Predictions of a model fitted to DFT (not calculations):

1. InIrSi3P4 (space group P1): ML-r²SCAN effective hole mass 0.55 m_0
2. In0.4375Al0.5625As/InAs0.0625P0.9375 heterostructure on GaAs(001): ML-HSE06 + spin-orbit coupling (remark: this method failed a lab check) conduction band offset ΔEc (positive if lower in In0.4375Al0.5625As) -0.39 eV
3. Zn4Te3Se (space group P-4m2): ML-r²SCAN+rVV10 effective mass of electrons 0.136 m_0
4. Ca0.5Pb0.5HfO3/BaZrO3 heterostructure on BaSnO3(001): an ML model of a dielectric-dependent hybrid + spin-orbit coupling (remark: this method failed a lab check) conduction band offset ΔEc (positive if lower in Ca0.5Pb0.5HfO3) -0.49 eV
5. LiAuI4 (space group P21/c): ML-HSE predicted band-gap energy 1.19 eV
6. Mo2CAs (space group P63/mmc), As and Mo on each other's sites, charge: 0: ML-r²SCAN energy required to interchange two atoms on nearby lattice sites 5.94 eV
7. MoSi2 (102) surface (space group Pnma): ML-r²SCAN E_ads(H) from r2SCAN -0.44 eV
8. Tm6BaGe7O24 (012) surface (space group P21/m), from the bulk band edges: ML-r²SCAN (remark: 4f levels left out) VBM depth below vacuum 7.33 eV
9. CaLa5O6 (space group C2/m), (131) surface: ML-r²SCAN+rVV10 work function φ 2.59 eV
10. amorphous Ga33Ge15Te52: ML-r²SCAN+rVV10 (remark: a learned potential made the glass) modulus of elasticity in tension 33.3 GPa
11. Mo host with Nb solute at T = 550 K: ML-r²SCAN GB segregation free energy -0.14 eV
12. W2Ni7VTiO23 (space group Im-3m): ML-HSE predicted band-gap energy 0.00 eV